These calculated values have been blurred a little, so none is exact

At the approximate HSE06 level, the platinum-aluminum pair (Pt_{Si}–Al_{Si}) in diamond cubic silicon shows a complex binding energy (energy released on pairing) for neutral defects of 1.48 eV.
At the approximate HSE06 level, the vacancy-vacancy pair (V_{O}–V_{O}) in theta-alumina (remark: v_O–v_O(+4) has rearranged away from the named sites; v_O–v_O(+4) may not be converged) shows a complex binding energy (energy released on pairing) for (V_{O}–V_{O})•••• from V_{O}•• + V_{O}•• of -1.31 eV.
According to approximate HSE06, the vacancy-cadmium pair (V_{Ga}–Cd_{Ga}) in wurtzite gallium nitride (remark: Cd_Ga–v_Ga(+2) can rearrange into a lower defect; the host may rearrange around Cd_Ga–v_Ga(+2); Cd_Ga–v_Ga can rearrange into a lower defect) has a complex binding energy (energy released on pairing) for EF at the VBM of 2.68 eV.
At the approximate HSE06 level, the magnesium-carbon pair (Mg_{Si}–C_{Si}) in beta-silicon nitride shows a complex binding energy (energy released on pairing) for neutral defects of 1.96 eV.
According to approximate HSE06, the oxygen-aluminum pair (O_{N}–Al_{Si}) in sinoite (disilicon dinitride oxide) has a complex binding energy (energy released on pairing) for (Al_{Si}–O_{N})× from Al_{Si}′ + O_{N}• of 0.63 eV.
According to approximate HSE06, the vacancy-sulfur pair (V_{Ga}–S_{P}) in zinc-blende gallium phosphide in F-43m (remark: v_Ga can rearrange into a lower defect) has a complex binding energy (energy released on pairing) for (S_{P}–V_{Ga})′′ from S_{P}• + V_{Ga}′′′ of 1.46 eV.
According to approximate HSE06, the lanthanum-fluorine pair (La_{Zr}–F_{O}) in HZO in Pc (an ordered alloy) has a complex binding energy (energy released on pairing) for (F_{O}–La_{Zr})× from F_{O}• + La_{Zr}′ of 0.49 eV.
According to approximate HSE06, a vacancy of O next to interstitial H in bixbyite In2O3 in Ia-3 (remark: the atom fills the vacancy) has a complex binding energy (energy released on pairing) for neutral defects of 0.76 eV.
According to approximate HSE06, the hydrogen-aluminum pair (H_{i}–Al_{Hf}) in monoclinic hafnium oxide has a complex binding energy (energy released on pairing) for (Al_{Hf}–H_{i})• from Al_{Hf}× + H_{i}• of 0.15 eV.
According to approximate HSE06, the nitrogen-magnesium pair (N_{O}–Mg_{Si}) in α-quartz silica in P3221 (remark: Mg_Si–N_O can rearrange into a lower defect; the host may rearrange around Mg_Si(0)) has a complex binding energy (energy released on pairing) for neutral defects of 2.88 eV.
At the approximate HSE06 level, N on O's site next to Si on Zr's site in monoclinic ZrO2 in P21/c (remark: N_O–Si_Zr(+5) can rearrange into a lower defect; N_O–Si_Zr(+5) may not be converged) shows a complex binding energy (energy released on pairing) for (N_{O}–Si_{Zr})••••• from N_{O}••••• + Si_{Zr}× of 1.98 eV.
At the approximate HSE06 level, the magnesium-boron pair (Mg_{C}–B_{C}) in diamond (carbon) shows a complex binding energy (energy released on pairing) for (B_{C}–Mg_{C})• from B_{C}′ + Mg_{C}• + h⁺ of 3.19 eV.